{"compound": "AlAs", "space_group": "F4̄3m", "system": "Se_As", "method": "ML-r2SCAN with HSE06 band edges", "remark": "further charges may be stable", "transition level above valence band (+1/0) [eV]": 2.03}
{"compound": "CaZn₃O₄", "space_group": "Cm", "system": "Tm_Zn", "method": "ML-r2SCAN with HSE06 band edges", "remark": "further charges may be stable; 4f levels left out", "transition level above valence band (+1/0) [eV]": 2.94}
{"compound": "Be₂Si₂As₃Sb", "space_group": "C2", "system": "O_Sb", "method": "ML-HSE06", "remark": "further charges may be stable", "transition level above valence band (+1/0) [eV]": 0.28}
{"compound": "Rh₂O₃", "space_group": "Pbcn", "system": "Ta_Rh", "method": "ML-r2SCAN with HSE06 band edges", "remark": "further charges may be stable", "transition level above valence band (+1/0) [eV]": 2.21}